A fitted model's guesses for possibly hypothetical materials (not first-principles results):

At the ML-r2SCAN+rVV10 level, the (203) face of PuHfZrN4 (space group P2/m, No. 10) shows a valence band maximum below the vacuum level of 3.99 eV.
According to ML-DFT-r2SCAN, LaSm7Nb8B32 (space group P63/m) has a B0 of 206 GPa.